These calculated values have been blurred a little, so none is exact

compound  space group  case  functional  remark  result
monoclinic HfO2  -  nearest-neighbour configuration of Mg at a site normally held by Hf and the Nb-on-Hf substitution  approximate HSE06  -  binding energy (positive if they attract) (Mg_Hf(-2) + Nb_Hf(+1) → Mg_Hf–Nb_Hf(-1)) 0.51 eV
θ-Al2O3  C2/m  Ga on Al's site next to Mg on Al's site  approximate HSE06  -  charge-neutral pair binding energy -0.03 eV
diamond  -  Mg on C's site next to S on C's site  approximate HSE06  -  energy lowering upon pairing, Mg_C(-1) + S_C(+2) → Mg_C–S_C(+1) 3.96 eV
4H-SiC  -  complex of substitutional boron on the silicon sublattice and a Ge_Si substitution  approximate HSE06  -  equilibrium binding energy at the valence band's top 0.43 eV
baddeleyite (ZrO2)  -  single O vacancy adjacent to a vacant O site  approximate HSE06  -  binding energy of the +1 complex -0.2 eV
Hf0.5Zr0.5O2 in hafnia's polar orthorhombic form, with Hf and Zr in alternate (001) planes  -  O vacancy beside Sc on the Hf site  approximate HSE06  -  defect-pair binding energy for Sc_Hf(-1) + v_O(+2) → Sc_Hf–v_O(+1) 0.55 eV
α-quartz SiO2  -  nearest-neighbor pair of nitrogen on the oxygen site and boron at a silicon site  approximate HSE06  -  binding energy, neutral complex from neutral partners 1.96 eV
BN  F-43m  sulfur in place of one nitrogen atom next to a vacant nitrogen site  approximate HSE06  S_N–v_N can rearrange into a lower defect; v_N can rearrange into a lower defect  binding energy associated with S_N(+1) + v_N(+1) → S_N–v_N(+2) -0.28 eV
wurtzite AlN  P63mc  vacancy of Al next to interstitial H  approximate HSE06  v_Al can rearrange into a lower defect  complex binding energy, v_Al(-1) + H_i(+1) → v_Al–H_i(0) 3.55 eV
zinc-blende GaAs  F-43m  Ga substituting for As and Be occupying one Ga site side by side  approximate HSE06  -  binding energy (positive if they attract) (Fermi level at the valence band's top) 0.68 eV
orthorhombic Si2N2O  -  nearest-neighbor pair of interstitial hydrogen and fluorine replacing an oxygen atom  approximate HSE06  the host may rearrange around F_O–H_i(0)  pair binding energy (F_O(+1) + H_i(-1) → F_O–H_i(0)) 2.9 eV
wurtzite ZnO  -  1NN complex of substitutional Sn on the Zn site with Cu on the Zn sublattice  approximate HSE06  -  binding energy (positive if they attract) (Cu_Zn(0) + Sn_Zn(+1) → Cu_Zn–Sn_Zn(+1)) 0.88 eV